A fitted model's guesses for real and hypothetical materials (not simulated directly)

Task: estimate the ML-r²SCAN result for the CaGe₂/diamond(111) metal-semiconductor junction.
Answer: interface energy 3.00 J/m²

Task: estimate the ML-optB86b-vdW result for PbS₃ (P2₁/m, monoclinic).
Answer: formation energy -0.23 eV/atom